These calculated values have been blurred a little, so none is exact

monoclinic HfO2 (P21/c), Lu on Hf's site next to Nb on Hf's site / approximate HSE06 / binding energy (positive if they attract) (between neutral defects) 3.51 eV